Machine-learning estimates, not calculations

formula & space group & system & theory & result \\
\hline
monoclinic ordered Hf₀.₅Zr₀.₅O₂ & Pc & N atom occupying an O lattice site neighboring a Na atom occupying a Hf lattice site (NO–NaHf), an ordered alloy & surrogate DFT-HSE06 & complex binding energy (neutral defects, energy released on pairing) 3.82 eV \\
BN & F-43m & Ga on N's site next to interstitial Fe & ML-predicted DFT-HSE06 & complex binding energy (Fermi level at the valence band maximum, energy released on pairing) -0.43 eV \\
orthorhombic HfO₂ (hafnia) & Pca2₁ & Ta atom occupying a Hf lattice site neighboring vanadium in an interstitial position & surrogate DFT-HSE06 & complex binding energy (Fermi level at the host's own trapped hole's level, energy released on pairing) -0.23 eV \\
zincblende gallium arsenide & F4̄3m & Be atom occupying a Ga lattice site neighboring a Sb atom occupying a Ga lattice site (BeGa–SbGa) & estimated DFT-HSE06 & complex binding energy ((Be(Ga)–Sb(Ga)) (q = +1) formed from Be(Ga) (q = -1) + Sb(Ga) (q = +2), energy released on pairing) 0.56 eV \\